Surrogate-model predictions

P63/mmc TaS2(0001) on P63/m Nb3S4(11-20) by ML-r²SCAN+rVV10 => interface separation energy 0.52 J/m²
I4/mcm Mo5Si3(110) on P-4m2 AlInP2(100) [zincblende (110)] by ML-r²SCAN+rVV10 (remark: this method failed a lab check: work of separation) => interface separation energy 2.61 J/m²
cubic HoTl(110) on top of chalcopyrite ZnSnSb2(110) by ML-r²SCAN+rVV10 (remark: this method failed a lab check: work of separation) => interface separation energy 1.51 J/m²
cubic Pd3Sn(110) on top of orthorhombic Fe3Al2Si4(021) by ML-r²SCAN+rVV10 => interface separation energy 3.74 J/m²
R-3c NdAlO3(01-12) on Pm-3m SrTiO3(110) by ML-r²SCAN+rVV10 => interface separation energy 1.74 J/m²
W5Si3(101) with a NiAl(110) overlayer by ML-r²SCAN+rVV10 (remark: this method has passed no lab check, and failed one on pairs that react) => work of interfacial separation per unit area 3.45 J/m²
NaF(110) with a CuPd(110) overlayer by ML-r²SCAN+rVV10 (remark: this method failed a lab check: a work of adhesion's change between two substrates) => work of interfacial separation per unit area 0.66 J/m²
hexagonal Pt2B(0001) on top of rhombohedral SbI3(01-12) by ML-r²SCAN+rVV10 (remark: this method failed a lab check: work of separation) => interface separation energy 1.09 J/m²